Values estimated by a neural network for real and hypothetical materials (not first-principles results).

When the junction between ZnₓCd₁₋ₓSe (x = 0.1875) and Al₀.₆₂₅Ga₀.₃₇₅As₀.₄₃₇₅Sb₀.₅₆₂₅ grown on InP(001) is calculated with ML-HSE06 with spin–orbit coupling (remark: this method failed a lab check), the electron barrier from Zn₀.₁₈₇₅Cd₀.₈₁₂₅Se into Al₀.₆₂₅Ga₀.₃₇₅As₀.₄₃₇₅Sb₀.₅₆₂₅ is 1.12 eV.

We ran ML-DFT (r2SCAN) on the (001) surface of GdGeAs3O11 (I4/mmm) (from the bulk band edges) and found that its IP is 8.14 eV.

We ran an ML model of a dielectric-dependent hybrid with spin–orbit coupling on the junction between BiAlO₃ and Sr₀.₅Pb₀.₅Zr₀.₂₅Sn₀.₇₅O₃ grown on KTaO₃(001) (remark: this method failed a lab check) and found that its electron barrier from BiAlO₃ into Sr₀.₅Pb₀.₅Zr₀.₂₅Sn₀.₇₅O₃ is 1.58 eV.

We ran ML-r²SCAN+rVV10 on K₄Rb₄Si₃As₃Se₂S₄ (Pm, #6) and found that its shear modulus G is 9.7 GPa.

We ran ML-DFT (r2SCAN) on amorphous (Ta₂O₅)₀.₆₀₅(SiO₂)₀.₃₁₉(Y₂O₃)₀.₀₇₆ (remark: a learned potential made the glass) and found that its E_form is -2.98 eV/atom.

We ran ML-r²SCAN+rVV10 on Mg4Te3S (P-43m) and found that its m_e* is 0.247 m₀.

We ran ML-DFT (r2SCAN) on Ba₃Al₅Fe₆Ni₆Ge₃ (P1, #1) and found that its compression modulus is 67 GPa.

When Ge₂P₂Se₅ (P3̄m1, #164) is calculated with ML-r²SCAN+rVV10 (remark: without LO-TO splitting), the ω_max(Γ) is 307 cm⁻¹.

We ran ML-DFT (r2SCAN) on the (100) surface of ScAu2Zn4 (P42/mnm) and found that its γ_surf is 1.13 J m-2.

When amorphous Y51Si49 oxynitride with 23% N is calculated with an ML model of a learned potential, the dens. is 4.09 g/cm^3.

We ran ML-DFT (r2SCAN) on amorphous SiO2/HfO2 with an oxide layer of 50% Li and 50% V (remark: a learned potential made the glass; this method failed a lab check; the HfO2 is largely crystalline) and found that its change in threshold voltage is -0.723 V.

We ran ML-DFT (r2SCAN) on La₃LuO₆ (P1̄, #2) and found that its predicted band gap is 4.07 eV.

We ran ML-hybrid DFT (HSE06) on the (110) face of chalcopyrite MgGeSb₂ (from the bulk band edges) and found that its IP is 4.88 eV.

We ran ML-r²SCAN+rVV10 on tin ditelluride (SnTe₂) (R3̄m, #166) and found that its compression modulus is 27.1 GPa.

When amorphous Zr0.6Dy0.4O1.8 on 4H-SiC is calculated with ML-r²SCAN with hybrid band edges (remark: a learned potential made the glass; this method failed a lab check; 4f levels left out), the conduction band discontinuity (barrier for electrons) is 0.27 eV.

When the (010) face of SrZrN₂ (Pmmn, #59) (from the bulk band edges) is calculated with ML-hybrid DFT (HSE06), the IP is 3.51 eV.